## YIr on top of AlSb(001)
ML-r2SCAN meta-GGA results
interface energy E_int: -0.05 J m⁻²

## RhPb on top of AlGaAs2(110)
ML-r2SCAN meta-GGA results
interface energy E_int: 0.53 J m⁻²

## HfSi on top of BAs(110)
ML-r2SCAN meta-GGA results
interface energy E_int: 1.10 J m⁻²

## Zr5Ge3 on top of InAs(110)
ML-r2SCAN meta-GGA results
interface energy E_int: 0.10 J m⁻²

## CoSi2 on top of 4H-SiC(0001)
ML-r2SCAN meta-GGA results
interface energy E_int: 1.74 J m⁻²

## NbO on top of AlGaSb2(110)
ML-r2SCAN meta-GGA results
interface energy E_int: -0.43 J m⁻²

## C49-TiSi2 on top of AlN(10-10)
ML-r2SCAN meta-GGA results
interface energy E_int: 2.07 J m⁻²

## La on top of CdTe(001)
ML-r2SCAN meta-GGA results
interface energy E_int: -3.14 J m⁻²

## Nb3Au on top of CdTe(110)
ML-r2SCAN meta-GGA results
interface energy E_int: 0.93 J m⁻²

## RuO2 on Si(001), with segregated Mg
ML-r2SCAN meta-GGA results
interface energy E_int: -4.12 J m⁻²

## Mg2Er on ZnO(10-10)
ML-r2SCAN meta-GGA results
interface energy E_int: -6.58 J m⁻²

## Au5Sn on Ge(110)
ML-r2SCAN meta-GGA results
interface energy E_int: 0.37 J m⁻²

## PdSn on CdSe(000-1)
ML-r2SCAN meta-GGA results
interface energy E_int: 0.78 J m⁻²

## Rh2Si on top of AlN(0001)
ML-r2SCAN meta-GGA results
interface energy E_int: 2.24 J m⁻²

## Mg3La on top of AlP(001)
ML-r2SCAN meta-GGA results
interface energy E_int: -0.29 J m⁻²

## Ni3B on top of ZnO(10-10)
ML-r2SCAN meta-GGA results
interface energy E_int: 1.75 J m⁻²

## ErS on top of AlGaN2(0001)
ML-r2SCAN meta-GGA results
interface energy E_int: 0.40 J m⁻²

## Mo3Ga on top of AlN(10-10)
ML-r2SCAN meta-GGA results
interface energy E_int: 2.70 J m⁻²

## Hf2Ni on top of Ge(111)
ML-r2SCAN meta-GGA results
interface energy E_int: -0.14 J m⁻²

## CaMg2 on top of SiGe(001)
ML-r2SCAN meta-GGA results
interface energy E_int: -0.21 J m⁻²

## WNi4 on InAs(110)
ML-r2SCAN meta-GGA results
interface energy E_int: 0.90 J m⁻²

## Ga on top of H-terminated diamond(111)
ML-r2SCAN meta-GGA results
interface energy E_int: -0.37 J m⁻²

## Ta5As4 on top of InGaP2(001)
ML-r2SCAN meta-GGA results
interface energy E_int: 0.81 J m⁻²

## VIr on top of AlN(000-1)
ML-r2SCAN meta-GGA results
interface energy E_int: 2.27 J m⁻²